Properties predicted by machine learning for known or invented materials (not calculations):

[ML-r2SCAN] palladium antimonide (PdSb2) in R-3m: minimum plasma frequency = 4.56 eV
[ML-r2SCAN] intermetallic Pt8Au2Bi in P-3m1: minimum plasma frequency = 3.13 eV
[ML-r2SCAN] intermetallic PbNi2Ir in P4/mmm: minimum plasma frequency = 3.46 eV
[ML-r2SCAN+rVV10] barium scandium phosphide (BaSc2P2) in I4/mmm: minimum plasma frequency = 2.00 eV